Neural-network predictions for real and hypothetical materials:

With an ML model of a dielectric-dependent hybrid + SOC, we obtain for CaZr0.25Hf0.75O3/YScO3 on K0.5Ag0.5TaO3(001) (remark: this method failed a lab check) a barrier height for holes going from the first layer to the second layer of -0.56 eV.

With an ML model of a dielectric-dependent hybrid + SOC, we obtain for Sr0.5Pb0.5HfO3/LaScO3 on Ca0.5Pb0.5Zr0.5Hf0.5O3(001) (remark: this method failed a lab check) a barrier height for holes going from the first layer to the second layer of 0.77 eV.

With an ML model of a dielectric-dependent hybrid + SOC, we obtain for a LaScO₃/YSc₀.₇₅In₀.₂₅O₃ heterostructure (substrate: BaSn₀.₅Ge₀.₅O₃(001)) (remark: this method failed a lab check) a barrier height for holes going from the first layer to the second layer of 0.00 eV.

With an ML model of a dielectric-dependent hybrid + SOC, we obtain for a β-Al₁.₂₅In₀.₅Ga₀.₂₅O₃/β-Al₀.₅Ga₁.₅O₃ heterostructure (substrate: β-Al₀.₅In₀.₂₅Ga₁.₂₅O₃(010)) (remark: this method failed a lab check) a barrier height for holes going from the first layer to the second layer of -0.23 eV.